Surrogate-model predictions

1. tetragonal MoO$_2$ (101) on top of hexagonal Zr (10$\bar{1}$1): ML-predicted r2SCAN+rVV10 work of separation 4.32 J m⁻²
2. hexagonal Si$_3$N$_4$ (0001) on top of orthorhombic Bi$_2$O$_2$S (011): ML-predicted r2SCAN+rVV10 work of separation 1.59 J m⁻²
3. Fm-3m Pt(111) on P63mc CdBr2(0001) [4H polytype]: ML-predicted r2SCAN+rVV10 (remark: this method failed a lab check: work of separation) work of separation 0.46 J m⁻²
4. orthorhombic RuB$_2$ (001) on top of rhombohedral Ti$_2$O$_3$ (11$\bar{2}$0): ML-predicted r2SCAN+rVV10 work of separation 2.97 J m⁻²
5. P63/mmc AlTi4N3(0001) on Fm-3m PrH2(111): ML-predicted r2SCAN+rVV10 work of separation 2.41 J m⁻²
6. Li(110) on SrF2(110) (fluorite structure): ML-predicted r2SCAN+rVV10 (remark: this method failed a lab check: a work of adhesion's change between two substrates) work of separation 0.66 J m⁻²
7. fcc Cu (110) on top of hexagonal Ru (0001): ML-predicted r2SCAN+rVV10 work of separation 3.62 J m⁻²
8. P63/mmc Mo2GaC(10-10) on Fm-3m NaBr(110): ML-predicted r2SCAN+rVV10 (remark: this method failed a lab check: work of separation) work of separation 0.33 J m⁻²
9. hexagonal SrPd$_5$ (0001) on top of fcc Pb (111): ML-predicted r2SCAN+rVV10 work of separation 2.7 J m⁻²
10. cubic Cu$_3$Au (110) on top of orthorhombic Pd$_2$B (010): ML-predicted r2SCAN+rVV10 work of separation 2.93 J m⁻²
11. hexagonal SrAs (10$\bar{1}$0) on top of rhombohedral CaGa$_2$As$_2$ (10$\bar{1}$4): ML-predicted r2SCAN+rVV10 work of separation 0.96 J m⁻²
12. P213 PdGa(110) on Fd-3m Ti2C(110): ML-predicted r2SCAN+rVV10 work of separation 3.92 J m⁻²
13. P63/mmc Ti(10-11) on Pnma Sr2Ge(100): ML-predicted r2SCAN+rVV10 (remark: this method failed a lab check: work of separation) work of separation 1.68 J m⁻²
14. hexagonal Hf$_2$S (0001) on top of hexagonal Zr$_3$Al$_3$C$_5$ (0001): ML-predicted r2SCAN+rVV10 work of separation 4.3 J m⁻²
15. cubic BaMoO$_3$ (100) on top of vacancy-ordered double perovskite Cs$_2$ZrCl$_6$ (110): ML-predicted r2SCAN+rVV10 (remark: this method failed a lab check: work of separation) work of separation 0.43 J m⁻²
16. hexagonal TaSi$_2$ (0001) on top of B2 TbMg (110): ML-predicted r2SCAN+rVV10 work of separation 2.74 J m⁻²